Estimates, from a fitted model

Columns: ML-estimated band gap [eV]; ML-estimated highest phonon frequency [cm⁻¹]; ML-estimated modulus of rigidity [GPa]
CsSm2Cu0.9Ag0.1Se4: 1.50, 201, 23.5
In2CuSiP4: 1.42, 472, 39.7
Al0.67Ga0.33N: 4.92, 776, 124
K0.06Tl0.94AgSe2: 0.93, 203, 12.2
SnZr0.67Ti0.33Se3: 0.82, 276, 18.6
Zn0.402Mg0.6Te0.97P0.028 (F-43m): 2.70, 296, 15.6
NaTbHgP2H2O7: 4.70, 1934, 25.7
Sn0.22Ge0.78Se: 0.99, 217, 16.5
Yb2Sm3Cr3Mo8O34: 2.24, 934, 42.1
EuLiMo2O8: 3.41, 946, 34.1
Cs2SnBr2.79I3.21: 1.57, 197, 5.5
LaLuZr2O7: 4.89, 796, 89
BaAl2GeS6: 3.53, 508, 21.5
TiCl0.8I0.2O: 1.89, 655, 24.5
Cd0.7Zn0.3O: 2.61, 483, 38.1
Sr0.99Ba0.01ZrN2: 1.60, 625, 111
Ag6AsS5Cl: 1.48, 392, 11.7
RbIn3Te5: 1.48, 199, 9.7
KNa3CdP2 (R-3m): 1.53, 339, 12.0
ScCuSiS4 (I-4): 2.06, 530, 28.7
CdLi2ZrSe4: 2.06, 318, 16.6
Cs0.25Rb0.75MnAs: 1.04, 254, 17.0
Na3Gd0.95Eu0.05O4: 3.11, 606, 35.4
KTi2InO6 (P4mm): 3.39, 799, 67
F2IK: 2.82, 391, 8.1
AlAs0.91N0.09: 1.86, 494, 44.0
Cd5As3O12F (P6_3/m): 3.96, 935, 30.5
La1.24Ce0.76NCl3: 3.12, 452, 23.9
K2Sn(AlS3)2: 2.81, 500, 12.1
In3S3Br: 1.70, 327, 15.9
BN0.98S0.02: 5.77, 1299, 218
InAgTeS (Cc): 1.34, 309, 14.2